Estimated by a model fitted to DFT

Pm-3m TlCl(100) on P63mc MgTe(11-20) | estimated r2SCAN+rVV10 | work of separation: 0.37 J/m²
SrPd5(10-10)/CaGeN2(101) interface | estimated r2SCAN+rVV10 (remark: this method failed a lab check: work of separation) | work of separation: 2.26 J/m²
Fm-3m Cu(100) on Pm-3m TmIn3(110) | estimated r2SCAN+rVV10 | work of separation: 2.39 J/m²
Ti5Se4(110)/ScTe(10-11) interface | estimated r2SCAN+rVV10 | work of separation: 0.93 J/m²